Estimates, from a fitted model

Table. ML-estimated melting temperature [K].
Cd2I4Zn is 620
Br5CdCl3Cs3Pr is 940
Cs2.88K0.12Sb is 800
As3Mg is 1000
Re2Ti is 2800
SiTa3 is 2600
CsCl0.5Br0.5O3 is 600
AsCl3O is 290